These calculated values have been blurred a little, so none is exact

wurtzite gallium(III) nitride, B–C complex (B_Ga–C_Ga)
functional: approximate HSE06 hybrid DFT
pair binding energy for E_F at midgap (positive if bound): 0.59 eV

ferroelectric orthorhombic hafnium dioxide, oxygen divacancy (Vac_O–Vac_O)
functional: approximate HSE06 hybrid DFT
pair binding energy for Fermi level at the host's own trapped hole's level (positive if bound): -0.47 eV

β-gallia (C2/m, No. 12), Al–In complex (Al_Ga–In_Ga)
functional: approximate HSE06 hybrid DFT
pair binding energy for (Al_Ga-In_Ga)[0] from Al_Ga[0] + In_Ga[0] (positive if bound): 0.04 eV

wurtzite aluminum nitride (P63mc, No. 186), C–Hf complex (C_N–Hf_Al)
functional: approximate HSE06 hybrid DFT
pair binding energy for (C_N-Hf_Al)[0] from C_N[-] + Hf_Al[+] (positive if bound): 1.22 eV

diamond cubic silicon (Fd-3m, No. 227), S–S complex (S_Si–S_Si)
functional: approximate HSE06 hybrid DFT
pair binding energy for E_F at the VBM (positive if bound): 1.05 eV

alpha-aluminium oxide (R-3c, No. 167), La–vacancy complex (La_Al–Vac_O)
functional: approximate HSE06 hybrid DFT
pair binding energy for (La_Al-Vac_O)[-] from La_Al[0] + Vac_O[-] (positive if bound): 2.17 eV

4H-silicon carbide, B–Ga complex (B_Si–Ga_Si)
functional: approximate HSE06 hybrid DFT
pair binding energy for neutral pair from neutral constituents (positive if bound): 0.56 eV

monoclinic zirconium oxide, La–N complex (La_Zr–N_O)
functional: approximate HSE06 hybrid DFT
remark: the host may rearrange around La_Zr–N_O(+4)
pair binding energy for (La_Zr-N_O)[4+] from La_Zr[-] + N_O[5+] (positive if bound): 1.14 eV

zinc-blende GaAs (F-43m), Ga on As's site next to a vacancy of As
functional: approximate HSE06 hybrid DFT
remark: Ga_As–v_As can rearrange into a lower defect; v_As can rearrange into a lower defect
pair binding energy for neutral pair from neutral constituents (positive if bound): 1.42 eV

beta-Si3N4 (P63/m), vacancy of Si next to interstitial O
functional: approximate HSE06 hybrid DFT
remark: the host may rearrange around v_Si–O_i(-6); v_Si–O_i(-6) may not be converged; v_Si–O_i can rearrange into a lower defect; v_Si(-4) may not be converged; v_Si can rearrange into a lower defect; the host may rearrange around O_i(-2)
pair binding energy for (Vac_Si-O_i)[6-] from Vac_Si[4-] + O_i[2-] (positive if bound): -2.1 eV

quartz (silicon dioxide) (P3221, No. 154), C–Ge complex (C_O–Ge_Si)
functional: approximate HSE06 hybrid DFT
remark: C_O–Ge_Si can rearrange into a lower defect
pair binding energy for (C_O-Ge_Si)[2-] from C_O[2-] + Ge_Si[0] (positive if bound): 0.66 eV

cubic indium(III) phosphide (F-43m, No. 216), Mg–P complex (Mg_In–P_In)
functional: approximate HSE06 hybrid DFT
pair binding energy for E_F at the CBM (positive if bound): -0.19 eV

diamond (carbon), As–Sn complex (As_C–Sn_C)
functional: approximate HSE06 hybrid DFT
remark: As_C–Sn_C(+1) may not be converged
pair binding energy for E_F at the VBM (positive if bound): -2.96 eV

fluorite calcium fluoride, Na–H complex (Na_Ca–H_i)
functional: approximate HSE06 hybrid DFT
pair binding energy for E_F at the CBM (positive if bound): 0.1 eV

molybdenite (molybdenum(IV) sulfide) (P63/mmc, No. 194), P–W complex (P_S–W_Mo)
functional: approximate HSE06 hybrid DFT
pair binding energy for (P_S-W_Mo)[-] from P_S[-] + W_Mo[0] (positive if bound): 0.12 eV